Surrogate-model predictions

ML-r2SCAN gives Ag migration by the vacancy mechanism in ZnSe (F-43m) (zinc-blende, on Zn's site, paired with a vacancy of Zn, charge -3) a migration barrier of 1.37 eV.
ML-estimated r2SCAN predicts that vacancy-mediated S diffusion on the F sublattice in CaF2 (Fm-3m) (fluorite-type, q = 0) has a migration barrier of 1.76 eV.
ML-HSE06 gives Ag on Si's site next to Sc on Si's site in Si2N2O (Cmc21) (remark: shallow levels aren't counted) a (2-/-) charge transition level above the VBM of 1.88 eV.
estimated r2SCAN predicts that Cr diffusing interstitially in BeO (P63mc) (wurtzite, q = 0) has a migration barrier of 1.23 eV.